ML estimates for possibly hypothetical materials (not simulated directly).

ML-r2SCAN and r2SCAN+rVV10 run on potassium magnesium chloride (K2MgCl4) (space group #139) finished: static ε_r = 7.5
ML-DFT-HSE06 run on Cd7Ge2B9N7O14 (space group #12), Be-for-B substitution (Be_B) (remark: further charges may be stable) finished: (+/0) CTL above the VBM = 0.11 eV
ML-r2SCAN+rVV10 run on GaSb (100)/hexagonal CuAlO2 (10-10) stack (remark: this method failed a lab check) finished: ideal work of separation (W_sep) = 0.61 J m-2
ML-DFT-r2SCAN run on ReSi contact on GaSb (001) finished: interface energy = 1.52 J m-2